Machine-learning estimates, not calculations

{"formula": "ZnS", "case": "Ge substituting Zn and migrating via a Zn vacancy, q = 0, zinc-blende", "xc": "ML-estimated HSE06", "migration barrier [eV]": 1.91}
{"formula": "CaF2", "sg": "Fm-3m", "case": "N atom at an interstitial site in the -3 charge state, fluorite-type", "xc": "estimated r2SCAN", "hopping barrier for long-range diffusion [eV]": 1.42}
{"formula": "ZnSe", "case": "interstitial Ga atom in the +3 charge state, zinc-blende", "xc": "ML-estimated r2SCAN", "migration enthalpy [eV]": 1.29}
{"formula": "HfO2", "sg": "P21/c", "case": "Y on Hf moving with a neighbouring V_Hf [-5], monoclinic", "xc": "ML-HSE06", "migration barrier [eV]": 2.75}
{"formula": "Al2O3", "case": "Ta(i) in charge state +5, θ-phase", "xc": "ML-r2SCAN", "migration barrier [eV]": 2.33}
{"formula": "HfSiO4", "sg": "I41/amd", "case": "argon migration by the interstitial mechanism, zircon-type, charge 0", "xc": "surrogate r2SCAN", "kinetic barrier to long-range diffusion [eV]": 0.19}
{"formula": "Y2O3", "case": "Ni interstitial in charge state +1, bixbyite", "xc": "estimated r2SCAN", "energy barrier for diffusion (excluding formation) [eV]": 0.88}
{"formula": "YOF", "sg": "R-3m", "case": "Sn_i^+4, rhombohedral", "xc": "ML-r2SCAN", "long-range migration barrier [eV]": 2.45}
{"formula": "InP", "case": "substitutional Cd on the In sublattice diffusing with a In vacancy carrying total charge -4, zinc-blende", "xc": "ML-predicted r2SCAN", "migration barrier [eV]": 1.77}
{"formula": "In2O3", "sg": "Ia-3", "case": "vacancy-mediated P diffusion, bixbyite, on O's site, paired with a vacancy of O, charge +1", "xc": "ML-predicted r2SCAN", "migration energy [eV]": 2.2}
{"formula": "ZrO2", "sg": "P21/c, monoclinic", "case": "diffusion of interstitial vanadium, monoclinic, q=+5", "xc": "ML-estimated r²SCAN", "migration barrier [eV]": 2.04}
{"formula": "diamond", "case": "Si interstitial carrying total charge -1", "xc": "estimated r2SCAN", "long-range migration barrier [eV]": 3.63}
{"formula": "SiC", "sg": "P63mc", "case": "Na migration by the vacancy mechanism, 4H, on C's site, paired with a vacancy of C, charge +1", "xc": "ML-predicted HSE06", "activation energy for migration [eV]": 4.94}
{"formula": "Si", "case": "interstitial C, q = -2, diamond-cubic", "xc": "ML-estimated r2SCAN", "migration barrier [eV]": 0.66}
{"formula": "SiO2", "sg": "P3221", "case": "interstitial Cr diffusion, α-quartz, charge +1", "xc": "surrogate r2SCAN", "migration barrier [eV]": 0.4}
{"formula": "Ge", "sg": "Fd-3m", "case": "Au(i) with charge +1, diamond-cubic", "xc": "ML-r2SCAN", "hopping barrier for long-range diffusion [eV]": 0.29}